{"compound": "amorphous 70.7HfO2-10.5La2O3-18.8TiO2 (mol%)", "method": "ML-r²SCAN+rVV10", "remark": "a learned potential made the glass", "Young's modulus (Y) [GPa]": 126}
{"compound": "amorphous Si18In6Te45Se31", "method": "ML-r²SCAN+rVV10", "remark": "a learned potential made the glass", "Young's modulus (Y) [GPa]": 16.0}
{"compound": "amorphous 70Al2O3-30Nb2O5 (mol%)", "method": "ML-r²SCAN+rVV10", "remark": "a learned potential made the glass", "Young's modulus (Y) [GPa]": 131}
{"compound": "amorphous 63.9Al2O3-19.7CaO-11.5MgO-4.9TiO2 (mol%)", "method": "ML-r²SCAN+rVV10", "remark": "a learned potential made the glass", "Young's modulus (Y) [GPa]": 131}
{"compound": "amorphous Si73H22C5 (ρ = 2.000 g/cm³)", "method": "ML-r²SCAN+rVV10", "remark": "a learned potential made the glass", "Young's modulus (Y) [GPa]": 80}
{"compound": "amorphous 84.4ZrO2-11.6Y2O3-4La2O3 (mol%)", "method": "ML-r²SCAN+rVV10", "remark": "a learned potential made the glass", "Young's modulus (Y) [GPa]": 130}
{"compound": "amorphous 86.3HfO2-9.3Al2O3-4.4ZrO2 (mol%)", "method": "ML-r²SCAN+rVV10", "remark": "a learned potential made the glass", "Young's modulus (Y) [GPa]": 153}
{"compound": "amorphous Ga8Si8Te60Se24", "method": "ML-r²SCAN+rVV10", "remark": "a learned potential made the glass", "Young's modulus (Y) [GPa]": 18.7}
{"compound": "amorphous P0.94Zr0.06O0.224N1.497", "method": "ML-r²SCAN+rVV10", "remark": "a learned potential made the glass", "Young's modulus (Y) [GPa]": 169}
{"compound": "amorphous In63N37 (ρ = 2.712 g/cm³)", "method": "ML-r²SCAN+rVV10", "remark": "a learned potential made the glass", "Young's modulus (Y) [GPa]": 111}
{"compound": "amorphous 67ZnO-28.3SnO2-4.7In2O3 (mol%)", "method": "ML-r²SCAN+rVV10", "remark": "a learned potential made the glass", "Young's modulus (Y) [GPa]": 108}
{"compound": "amorphous P54Se46", "method": "ML-r²SCAN+rVV10", "remark": "a learned potential made the glass", "Young's modulus (Y) [GPa]": 16.5}
{"compound": "amorphous Ba33Si29Ga27Pb11 oxide", "method": "ML-r²SCAN+rVV10", "remark": "a learned potential made the glass", "Young's modulus (Y) [GPa]": 50.5}
{"compound": "amorphous Si0.74Ta0.14La0.12O1.178N0.554", "method": "ML-r²SCAN+rVV10", "remark": "a learned potential made the glass", "Young's modulus (Y) [GPa]": 108}
{"compound": "amorphous 83SiO2-12.3Y2O3-4.7Li2O (mol%)", "method": "ML-r²SCAN+rVV10", "remark": "a learned potential made the glass", "Young's modulus (Y) [GPa]": 74}
{"compound": "amorphous Sn51Si27Zn15In7 oxide", "method": "ML-r²SCAN+rVV10", "remark": "a learned potential made the glass", "Young's modulus (Y) [GPa]": 101}
{"compound": "amorphous Al0.71Ba0.29O0.903N0.301", "method": "ML-r²SCAN+rVV10", "remark": "a learned potential made the glass", "Young's modulus (Y) [GPa]": 94}
{"compound": "amorphous Si51P49 oxynitride with 16% N", "method": "ML-r²SCAN+rVV10", "remark": "a learned potential made the glass", "Young's modulus (Y) [GPa]": 75}
{"compound": "amorphous 55Lu2O3-34.1ZrO2-10.9HfO2 (mol%)", "method": "ML-r²SCAN+rVV10", "remark": "a learned potential made the glass", "Young's modulus (Y) [GPa]": 127}
{"compound": "amorphous Si63W14H23 at 2.555 g/cm³", "method": "ML-r²SCAN+rVV10", "remark": "a learned potential made the glass", "Young's modulus (Y) [GPa]": 145}
{"compound": "amorphous In59Ga26Zn15 oxide", "method": "ML-r²SCAN+rVV10", "remark": "a learned potential made the glass", "Young's modulus (Y) [GPa]": 107}
{"compound": "amorphous 57.4HfO2-40WO3-2.6Bi2O3 (mol%)", "method": "ML-r²SCAN+rVV10", "remark": "a learned potential made the glass", "Young's modulus (Y) [GPa]": 74}
{"compound": "amorphous Ge7Se59Te34", "method": "ML-r²SCAN+rVV10", "remark": "a learned potential made the glass", "Young's modulus (Y) [GPa]": 15.6}
{"compound": "amorphous Ga60In40 oxide", "method": "ML-r²SCAN+rVV10", "remark": "a learned potential made the glass", "Young's modulus (Y) [GPa]": 114}